{"formula": "Pd3AgAu", "sg": "C2/m", "xc": "ML-r2SCAN meta-GGA", "reflectance at 450 nm [%]": 56.0}
{"formula": "BaPt5Au7", "sg": "Imm2, orthorhombic", "xc": "ML-r2SCAN meta-GGA", "reflectance at 450 nm [%]": 49.8}
{"formula": "Na3MgIn2", "sg": "Fd-3m, cubic", "xc": "ML-r2SCAN meta-GGA", "reflectance at 450 nm [%]": 64.5}
{"formula": "Ca2Rh4ZnSb3", "sg": "P-4m2, tetragonal", "xc": "ML-r2SCAN meta-GGA", "reflectance at 450 nm [%]": 49.0}
{"formula": "ZnPd", "sg": "Cmcm", "xc": "ML-r2SCAN meta-GGA", "reflectance at 450 nm [%]": 49.2}
{"formula": "CaYZn10", "sg": "Pmmm", "xc": "ML-r2SCAN meta-GGA", "reflectance at 450 nm [%]": 59.8}
{"formula": "YMgNb2", "sg": "P4mm", "xc": "ML-r2SCAN meta-GGA", "reflectance at 450 nm [%]": 55.0}
{"formula": "Ba2MnAlC", "sg": "P4/mmm", "xc": "ML-r2SCAN meta-GGA", "reflectance at 450 nm [%]": 41.2}
{"formula": "Si4SbTe5", "sg": "Immm, orthorhombic", "xc": "ML-r2SCAN+rVV10", "reflectance at 450 nm [%]": 77.6}
{"formula": "SrMgIr4", "sg": "F-43m, cubic", "xc": "ML-r2SCAN meta-GGA", "reflectance at 450 nm [%]": 68.7}
{"formula": "Mg3In2Ge2", "sg": "P-1, triclinic", "xc": "ML-r2SCAN meta-GGA", "reflectance at 450 nm [%]": 67.7}
{"formula": "Ca2Cu2Sn", "sg": "C2/c, monoclinic", "xc": "ML-r2SCAN meta-GGA", "reflectance at 450 nm [%]": 51.9}
{"formula": "MoGa2In", "sg": "Fm-3m", "xc": "ML-r2SCAN meta-GGA", "reflectance at 450 nm [%]": 48.9}
{"formula": "Sr2Ag4Zn3Al", "sg": "P-4m2, tetragonal", "xc": "ML-r2SCAN meta-GGA", "reflectance at 450 nm [%]": 76.7}
{"formula": "Sc8Fe8O23", "sg": "I4/mmm, tetragonal", "xc": "ML-r2SCAN+U", "reflectance at 450 nm [%]": 18.4}
{"formula": "Nb3Mn4Al", "sg": "P4/mmm, tetragonal", "xc": "ML-r2SCAN meta-GGA", "reflectance at 450 nm [%]": 54.9}